ML estimates

With an ML model of a dielectric-dependent hybrid with spin–orbit coupling, we obtain for the BaHf0.25Zr0.75O3/KTaO3 heterojunction, coherently strained to (001)-oriented GdScO3 (remark: this method failed a lab check) a CBO (KTaO3 − BaHf0.25Zr0.75O3) of -1.37 eV.
Calculations on Co(0001) on CaO(001) (rock salt structure) with ML-r²SCAN+rVV10 with HSE06 band edges yield a barrier height Φ_Bn of 2.63 eV.
With ML-r²SCAN+rVV10, we obtain for tetragonal Bi2SbTeAs8Se6 (I4/m) (remark: without LO-TO splitting) a top zone-centre optical mode of 223 cm^-1.
With ML-r²SCAN with HSE06's shift, we obtain for a-Hf0.47Zr0.3La0.23O1.885 (remark: a learned potential made the glass; this method failed a lab check) a predicted E_Tauc of 5.31 eV.